Gd2O3(110)/Cu(110) interface, coincidence cell 2 | ML-r2SCAN+rVV10 (remark: this method failed a lab check) | separation work 1.71 J m-2
CdBr2(0001) [4H polytype]/Co2Si(100) interface | ML-r2SCAN+rVV10 (remark: this method failed a lab check) | separation work 0.80 J m-2
CuAlS2(110)/SrCN2(01-12) interface, coincidence cell 2 | ML-r2SCAN+rVV10 (remark: this method failed a lab check) | separation work 1.04 J m-2
Fm-3m ZrO2(110) on P-4m2 AlInAs2(100) [zincblende (110)] | ML-r2SCAN+rVV10 (remark: this method failed a lab check) | separation work 1.21 J m-2
TiH2(101)/Ni2In3(0001) interface | ML-r2SCAN+rVV10 (remark: this method failed a lab check) | separation work 1.61 J m-2
SrTiO3(100)/InSb(110) interface | ML-r2SCAN+rVV10 (remark: this method failed a lab check) | separation work 0.43 J m-2
Sr3GeO(010)/GdTaO4(001) interface | ML-r2SCAN+rVV10 (remark: this method failed a lab check) | separation work 1.26 J m-2
I-42m Cu2ZnGeSe4(001) on Fm-3m CaS(100), fit 2 | ML-r2SCAN+rVV10 (remark: this method failed a lab check) | separation work 0.65 J m-2
Pd3B(110)/BaSnO3(110) interface | ML-r2SCAN+rVV10 (remark: this method failed a lab check) | separation work 1.84 J m-2
BaCu2S2(001)/monoclinic HfO2(10-1) interface | ML-r2SCAN+rVV10 (remark: this method failed a lab check) | separation work 1.29 J m-2
Ta(110)/Rb2SnCl6(111) interface | ML-r2SCAN+rVV10 (remark: this method failed a lab check) | separation work 1.78 J m-2
Ga2S3(010)/MgAu(100) interface | ML-r2SCAN+rVV10 (remark: this method failed a lab check) | separation work 1.24 J m-2